Machine-learning estimates, not calculations

Compound  Symmetry  Case  Functional  Remark  Result
tetragonal SrTiO3  -  interstitial F beside Ge on the Sr site  estimated HSE06  shallow levels aren't counted  ε(+2/+1) referenced to the valence band edge 0.55 eV
crystalline InGaZnO4, with Ga and Zn ordered in rows  -  Y substituting for In next to the Fe-on-Zn substitution  ML-HSE06  shallow levels aren't counted  (+2/+1) level measured from the valence band maximum 0.06 eV
silicon  -  In on Si's site next to Zn on Si's site  ML-estimated HSE06  shallow levels aren't counted  thermodynamic +1/0 level above the valence band 0.01 eV
alpha-Al2O3  -  Nb occupying one Al site paired with substitutional Se on the O site at nearest-neighbour distance  estimated HSE06  shallow levels aren't counted  energy of the +1/0 transition above the valence band top 4.96 eV
wurtzite ZnO  P63mc  nearest-neighbor pair of a Li_i interstitial and an extra, interstitial Fe atom  ML-HSE06  shallow levels aren't counted  E(+2/+1) − E_VBM 2 eV
rutile GeO2  -  complex of a single Si atom replacing Ge and one Ni atom in an interstitial position at nearest-neighbour separation  estimated HSE06  shallow levels aren't counted  ε(+2/+1) referenced to the valence band edge 1.9 eV
alpha-quartz SiO2  -  one Be atom in place of a host Si atom immediately neighbouring one Ga atom in place of a host O atom  ML-predicted HSE06  shallow levels aren't counted  -1/-2 ionization level above the VBM 6.51 eV
zinc-blende ZnSe  -  P on the Zn site paired with interstitial C  surrogate HSE06  shallow levels aren't counted  +1/0 charge-state transition energy above the VBM 1.35 eV
HfZrO4  Pc  Si at a site normally held by Hf next to Be at a site normally held by Zr, an ordered alloy  ML-HSE06  shallow levels aren't counted  ε(+2/+1) − E_V 0.68 eV
3C-SiC  F-43m  Sb_Si substitution beside Mg in place of one Si atom  surrogate HSE06  shallow levels aren't counted  ε(0/-1) above the valence band maximum 0.7 eV
zinc-blende GaP  F-43m  one W atom in place of a host Ga atom immediately neighbouring N occupying one P site  estimated HSE06  shallow levels aren't counted  energy of the +2/+1 transition above the valence band top 0.29 eV
rhombohedral LaAlO3  R-3c  Ba_La-W_Al pair  estimated HSE06  shallow levels aren't counted  thermodynamic charge transition level (0/-1) from the valence band 4.63 eV
hexagonal BN  -  first-neighbour pair formed by a single Si atom replacing B and C on the B sublattice  ML-predicted HSE06  shallow levels aren't counted  transition level above valence band (+2/+1) 2.24 eV
wurtzite AlN  -  complex of the Al vacancy and a N interstitial  ML-HSE06  shallow levels aren't counted  thermodynamic -3/-4 level above the valence band 4.79 eV
rutile SnO2  P42/mnm  interstitial C and the Zn-on-Sn substitution on neighbouring sites  ML-predicted HSE06  shallow levels aren't counted  +2/0 level, VBM-referenced 2.6 eV
ferroelectric orthorhombic HfO2  -  Mo_Hf-F_i pair  estimated HSE06  shallow levels aren't counted  position of the -5/-7 level above the VBM 5.99 eV